Estimated by a model fitted to DFT

## sapphire (Al$_{2}$O$_{3}$), complex of a Na-on-Al substitution and a Mn-on-Al substitution ($\mathrm{Na_{Al}}$–$\mathrm{Mn_{Al}}$)
ML-predicted hybrid DFT (HSE06) results
binding energy (positive if they attract) (between neutral defects): 2.6 eV

## InGaZnO4 in P2/m, K on Ga's site next to Na on In's site, an ordered alloy
ML-predicted hybrid DFT (HSE06) results
remark: shallow levels aren't counted
transition level above valence band (-1/-2): 1.19 eV

## wurtzite AlN in P63mc, P on Al's site next to Se on N's site
estimated hybrid DFT (HSE06) results
binding energy (positive if they attract) (P_Al(+2) + Se_N(+1) → P_Al–Se_N(+3)): -1.03 eV

## MgO in Fm$\bar{3}$m, interstitial B diffusion, rock-salt, q=+1
ML-DFT (r2SCAN) results
migration barrier: 2.03 eV

## SnO2 in P42/mnm, W migration by the interstitial mechanism, rutile, charge +2
estimated hybrid DFT (HSE06) results
migration barrier: 1.52 eV

## cubic BAs in F$\bar{4}$3m, complex of an interstitial Cr atom and a Si-on-B substitution ($\mathrm{Cr_{i}}$–$\mathrm{Si_{B}}$)
ML-estimated hybrid DFT (HSE06) results
binding energy (positive if they attract) (Si_B(+1) + Cr_i(+1) → Si_B–Cr_i(+2)): -0.47 eV

## beta-Ga2O3 in C2/m, interstitial Ga next to interstitial vanadium (V, which isn't a vacancy)
estimated hybrid DFT (HSE06) results
binding energy (positive if they attract) (Ga_i(+1) + vanadium_i(+1) → Ga_i–vanadium_i(+2)): 0.52 eV

## monoclinic HfO2 in P21/c, Te on O's site next to a vacancy of Hf
ML-predicted hybrid DFT (HSE06) results
remark: shallow levels aren't counted
transition level above valence band (0/-2): 2.63 eV